CuPd(110) on TiSi(210) (FeB structure) by ML-r²SCAN+rVV10 (remark: this method failed a lab check) -> reversible work per unit area to separate the interface into two free surfaces 3.6 J/m2